Compound & Theory & Remark & Work of separation [J/m²] \\
\hline
AgAlO2(11-20)/TeO3(01-12) junction & ML-r2SCAN+rVV10 & this method failed a lab check & 1.9 \\